Compound, Space group, Case, Theory, Remark, Result
RbZnBr₃, "Pnma, orthorhombic", (010) surface, ML-r2SCAN, -, E_surf 0.16 J m⁻²
Gd2Bi4O9, Ibam, -, ML-r2SCAN, -, effective mass of electrons 0.76 m_0
LiCdScTe₃, "Cm, monoclinic", "(010) surface, from the bulk band edges", ML-r2SCAN+rVV10, -, ionization potential 5.29 eV
chromium(III) tantalate (CrTaO₄), "I4₁md, tetragonal", -, ML-r2SCAN, -, shear modulus 114 GPa
silicon lead zirconium magnesium oxide glass (Si₀.₇₁Pb₀.₂Zr₀.₀₅Mg₀.₀₄O₁.₇₆), -, -, ML-r2SCAN+rVV10, a learned potential made the glass, formation energy per atom -2.77 eV per atom
BiZn₂Tl₂I₆, "P3m1, trigonal", -, ML-r2SCAN+rVV10, -, predicted band gap E_g 1.05 eV
Au₄Ge₃P₅, "Pc, monoclinic", -, ML-r2SCAN, -, bulk modulus B 94 GPa
Li₂SnS₃, "Cmc2₁, orthorhombic", (310) surface, ML-r2SCAN, -, E_surf 0.43 J m⁻²
"(P,Lu)O_x-inserted amorphous SiO₂/HfO₂ (inserted cations: 75% P, 25% Lu)", -, -, ML-r2SCAN, a learned potential made the glass; this method failed a lab check; the HfO2 is largely crystalline, ΔV_T -0.378 V
Tl5SbS4F2, Amm2, -, ML-r2SCAN+rVV10, -, effective mass of electrons 0.56 m_0
KLiHgS₂, "I4̄m2, tetragonal", -, "ML-r2SCAN+D4, without spin-orbit coupling, over all directions", -, effective mass of electrons 0.250 m_0
LaYZr₂V₂O₉, "P1̄, triclinic", -, ML-r2SCAN+U and HSE06, -, static dielectric constant 20.3
SrV₂Sb₂, "P1̄, triclinic", -, ML-r2SCAN, -, enthalpy of formation -0.56 eV per atom
Si41C39, P-4, "(110) surface, from the bulk band edges", ML-HSE06, -, ionization potential 6.04 eV
Be₂ZrO₄, "I4̄2d, tetragonal", temperature: 300, ML-r2SCAN, -, "κ_L (avg., isotopically pure, 300 K, r2SCAN-BTE) 17.1 W/m·K"
Ba₈Ni₃Ta₄O₂₄, "R3̄m, rhombohedral", "(101̄0) surface, from the bulk band edges", ML-HSE06, -, ionization potential 5.62 eV